monoclinic FeAlSc<sub>2</sub>O<sub>6</sub> (iron aluminum scandium oxide) [P2<sub>1</sub>/c] by ML-r2SCAN+U (remark: without LO-TO splitting) -> highest Γ-point phonon frequency 709 cm^-1